However they are worded, all statements below give machine-learned estimates of the named method's results, not calculations or measurements. Some random noise has been added.

The estimated r2SCAN prediction for the relaxed work of adhesion of the Sr(111)/Ta2C(01-11) (anti-CdI2 structure) boundary decorated with 1.1e15 Cl atoms per square centimetre (remark: not checked against measurements) is 0.3 J/m2.
We report the estimated r2SCAN+rVV10 work of adhesion (energy per area to part the interface into relaxed surfaces, leaving the impurity where the energy is lower) for the interface between Au(111) and rock salt-type NbC(110) containing S at a dose of 5.0e14 cm^-2 (remark: this method has passed no lab check, and failed one on pairs that react) as about 1.0 J/m².
As for an interface holding 2.4 Cl atoms per square nanometre between Ru(0001) and rock salt-type MgO(110) (remark: not checked against measurements), the relaxed work of separation with estimated r2SCAN comes out at 0.24 J/m².
At the estimated r2SCAN level, the separation energy per unit area (after relaxation, impurity kept on the side that minimizes the energy) for an overlayer of TiN(001) on WC-ended W2C(110) (ζ-Fe2N structure) with 1.1e15 Cr atoms per square centimetre at the buried interface (remark: not checked against measurements) is 2.3 J/m2.
Next is an interface holding S at a coverage of 1/2 ML between Pd(001) and CdF2(111) (fluorite structure) (remark: this method failed a lab check: a work of adhesion's change between two substrates), where estimated r2SCAN+rVV10 puts the interfacial work of separation (both surfaces relaxed, impurity retained by the one that binds it more strongly) at 0.6 J/m2.
The separation energy per unit area (after relaxation, impurity kept on the side that minimizes the energy) that estimated r2SCAN assigns to Re(0001)/Si3N4(0001) (β-silicon nitride structure) with a sheet density of 2.0e14 C atoms per cm² between film and substrate (remark: not checked against measurements) is 2.9 J/m².
This section concerns the Pd(111)/polar orthorhombic hafnia-type HfO2(210) interface with F at a dose of 4.4e14 cm^-2 (remark: not checked against measurements), whose film-substrate work of separation (including relaxation, with the impurity remaining on the surface where it is more stable) in estimated r2SCAN is 1.14 J/m2.
According to estimated r2SCAN+rVV10, the relaxed work of separation (cost per unit area of detaching the film, with the impurity on the more favourable face) for the Pt(001)/Re-ended ReB2(0001) (rhenium diboride structure) stack with Si at 2.3 atoms per nm² between the layers (remark: this method has passed no lab check, and failed one on pairs that react) equals 5.4 J/m².
We report the estimated r2SCAN separation energy per unit area (after relaxation, impurity kept on the side that minimizes the energy) for Cr(110) on Co2Si-type Ni2Si(100) with 0.56 ML of Cl trapped beneath the film (remark: not checked against measurements) as 0.2 J/m2.
The estimated r2SCAN+rVV10 functional places the work of separation (relaxed, with the impurity staying on whichever surface gives the lower energy) for Sb(0001)/calcium hexaboride-type YB6(111) with F impurities at 9.5e14 cm⁻² between film and substrate (remark: this method has passed no lab check, and failed one on pairs that react) at about 0.48 J/m².
Using estimated r2SCAN, we find that the work of separation (relaxed separated slabs minus the joined interface, per unit area, with the impurity on its preferred side) for ZnF2(110) (rutile structure) coated with Au(001), with 4.8e14 atoms/cm² of B at the boundary (remark: not checked against measurements) is 0.2 J/m2.
